Zr20Sc2Pd3Rh5 in P1 / ML-DFT-r2SCAN / bulk elastic modulus 115 GPa
NiAg2Au8 in C2/m / ML-DFT-r2SCAN / plasma energy 5.97 eV
TiN(100)/single-layer InSe / ML-r²SCAN+rVV10 / work of adhesion W_adh for rigid separation 0.60 J/m2
Hg2ZrSnSi2O10 in P-1 / ML-DFT-r2SCAN / ε∞ 3.93
TaMoN in contact with AlGaN2(000-1) / ML-DFT-r2SCAN / interfacial energy σ -0.47 J/m2
MnPt4 (010) in Cmmm / ML-RPBE / energy of hydrogen adsorption with the revised Perdew–Burke–Ernzerhof (RPBE) functional -0.34 eV
Ca5Sn2As6 in Pbam, point defect In(Sn) / ML-DFT-HSE06 (remark: further charges may be stable) / acceptor ionization energy (0/-) 0.01 eV
fcc gold, dilute limit of Ag doping / ML-DFT-r2SCAN / enthalpy of dissolution of the solute from its elemental form -0.20 eV
NbTlTe3Cl9F3 in Pnma / ML-r²SCAN and r²SCAN+rVV10 / ε∞ 3.98
K6Tm4InPS12 in C2/m, Tm on K's site / ML-r²SCAN+rVV10 with HSE06 band edges (remark: further charges may be stable; 4f levels left out) / trap level Et − Ev (+/0) 2.16 eV
KNbO3/Ba0.5Ca0.5Sn0.75Ti0.25O3 heterojunction (substrate: BaTiO3(001)) / an ML model of a dielectric-dependent hybrid + SOC (remark: this method failed a lab check) / valence band step from the second layer to the first layer 0.50 eV
ScPd2Ga in contact with GaN(10-10) / ML-r²SCAN with HSE06 band edges (remark: this method failed a lab check) / Schottky barrier height for electrons 0.78 eV